Estimated by a model fitted to DFT

Within ML-r2SCAN+rVV10, ZrSiSe(001) [P4/nmm] covered by Al(100) [Fm-3m] is found to have an interfacial work of separation of 0.54 J m-2.
Cs2TeBr6(111) [Fm-3m] covered by WN(0001) [P-6m2] was studied in ML-r2SCAN+rVV10 (remark: this method failed a lab check: work of separation), where its interfacial work of separation equals 0.97 J m-2.
R-3m HgIn(10-14) on Fm-3m TbTe(100) was studied in ML-r2SCAN+rVV10, where its interfacial work of separation equals 1.01 J m-2.
Y(0001) on YTaO4(010) (M′-fergusonite structure) was studied in ML-r2SCAN+rVV10 (remark: this method failed a lab check: a work of adhesion's change between two substrates), where its interfacial work of separation equals 1.55 J m-2.
Pm-3m KMgF3(100) on Fm-3m YN(100) was studied in ML-r2SCAN+rVV10, where its interfacial work of separation equals 0.69 J m-2.
I41/amd WB(112) on F-43m CuI(100) was studied in ML-r2SCAN+rVV10 (remark: this method failed a lab check: work of separation), where its interfacial work of separation equals 1.18 J m-2.
P63/mmc MnSb(10-10) on Fm-3m Al(100) was studied in ML-r2SCAN+rVV10, where its interfacial work of separation equals 1.56 J m-2.
Pt3Sn(111) on TaN(11−20) (ε-TaN structure) was studied in ML-r2SCAN+rVV10 (remark: this method has passed no lab check, and failed one on pairs that react), where its interfacial work of separation equals 1.46 J m-2.
the interface between Pb(001) and rutile-structured SiO2(100) was studied in ML-r2SCAN+rVV10 (remark: this method failed a lab check: a work of adhesion's change between two substrates), where its interfacial work of separation equals 0.35 J m-2.
TaN(10-10) [P-62m] covered by V2B3(010) [Cmcm] was studied in ML-r2SCAN+rVV10, where its interfacial work of separation equals 5.33 J m-2.
Bi(0001) on Ru-ended RuSi(111) (caesium chloride structure) was studied in ML-r2SCAN+rVV10 (remark: this method has passed no lab check, and failed one on pairs that react), where its interfacial work of separation equals 1.89 J m-2.
Within ML-r2SCAN+rVV10, F-43m GaAs(110) on Pnma LaAsTe(001) is found to have an interfacial work of separation of 0.56 J m-2.